Estimated by a model fitted to DFT

At the estimated r²SCAN+rVV10 level, cubic NbC (100) on top of orthorhombic TiSi (001) shows a work of separation of 2.24 J/m2. According to estimated r²SCAN+rVV10, tetragonal PrOI (001) on top of trigonal Te (10$\bar{1}$0) has a work of separation of 0.19 J/m2. According to estimated r²SCAN+rVV10, cubic Pd (110) on top of orthorhombic Cu$_2$CdSiS$_4$ (110) (remark: this method failed a lab check: work of separation) has a work of separation of 1.62 J/m2. At the estimated r²SCAN+rVV10 level, orthorhombic Ba$_2$ZnSb$_2$ (011) on top of rhombohedral Ba$_2$NF (0001) shows a work of separation of 0.75 J/m2. At the estimated r²SCAN+rVV10 level, Fd-3m Si(110) on I4/mmm BaO2(001) shows a work of separation of 3.44 J/m2. At the estimated r²SCAN+rVV10 level, Fm-3m Co(111) on Pnma SnS(100) (remark: this method failed a lab check: work of separation) shows a work of separation of 1.65 J/m2. At the estimated r²SCAN+rVV10 level, P-6m2 WC(10-10) on Fddd Ag2SO4(111) (remark: this method failed a lab check: work of separation) shows a work of separation of 1.26 J/m2. At the estimated r²SCAN+rVV10 level, hexagonal MgB$_2$ (10$\bar{1}$0) on top of orthorhombic Ag$_2$SiO$_3$ (001) (remark: this method failed a lab check: work of separation) shows a work of separation of 2.57 J/m2.